Approximate values: calculated results with some random noise added.

We consider B (11-20) [R-3m] on top of ZnSe (110) [F-43m], for which the approximate r2SCAN+rVV10 with HSE06 band edges conduction band discontinuity ΔEc (positive if higher in B) is 0.91 eV.
Note on Ba3SiO5 (110) [I4/mcm] on top of Y2MoO6 (100) [C2/c]: conduction band discontinuity ΔEc (positive if higher in Ba3SiO5) with approximate r2SCAN+rVV10 with HSE06 band edges is 2.57 eV.
In the case of MgTe (10-10) [P63mc] on top of RaF2 (111) [Fm-3m], the conduction band discontinuity ΔEc (positive if higher in MgTe) from approximate r2SCAN+rVV10 with HSE06 band edges is about -1.44 eV.
The approximate r2SCAN+rVV10 with HSE06 band edges data give the conduction band discontinuity ΔEc (positive if higher in CaSO4) for CaSO4 (001) [Cmcm] on top of Bi4Te3 (10-11) [R-3m] as 3.8 eV.
Within approximate r2SCAN+rVV10 with HSE06 band edges, the conduction band discontinuity ΔEc (positive if higher in SnF3) for SnF3 (100) [Fm-3m] on top of PbSe (100) [Fm-3m] comes to about 0.20 eV.
Note that the approximate r2SCAN+rVV10 with HSE06 band edges conduction band discontinuity ΔEc (positive if higher in MoTe2) for MoTe2 (0001) [P63/mmc] on top of GeTe (100) [Fm-3m] is about 0.22 eV.
Approximate r2SCAN+rVV10 with HSE06 band edges puts the conduction band discontinuity ΔEc (positive if higher in BaMoO4) for BaMoO4 (112) [I41/a] on top of Ge4As2Te7 (0001) [R-3m] at 2.17 eV.
For SrCaSn (001) [Pnma] on top of KLaS2 (10-11) [R-3m], approximate r2SCAN+rVV10 with HSE06 band edges gives the conduction band discontinuity ΔEc (positive if higher in SrCaSn) as 0.22 eV.
For Rb2S5 (001) [P212121] on top of La2O3 (0001) [P-3m1], the approximate r2SCAN+rVV10 with HSE06 band edges conduction band discontinuity ΔEc (positive if higher in Rb2S5) is about -1.94 eV.
Evaluating the conduction band discontinuity ΔEc (positive if higher in CuAlO2) for CuAlO2 (10-10) [P63/mmc] on top of SrTiO3 (100) [Pm-3m] with approximate r2SCAN+rVV10 with HSE06 band edges gives about 2.16 eV.
Entry for CdTe (110) [F-43m] on top of KLaTe2 (10-14) [R-3m]: approximate r2SCAN+rVV10 with HSE06 band edges conduction band discontinuity ΔEc (positive if higher in CdTe) = about -0.3 eV.
Q: What is the approximate r2SCAN+rVV10 with HSE06 band edges conduction band discontinuity ΔEc (positive if higher in InGaZnO4) for InGaZnO4 (11-20) [R3m] on top of GeSe (100) [Pnma]? A: -0.9 eV.
The approximate r2SCAN+rVV10 with HSE06 band edges data give the conduction band discontinuity ΔEc (positive if higher in HfO2) for P42/nmc HfO2(101) on Cc Ga2S3(010) as about 1.5 eV.
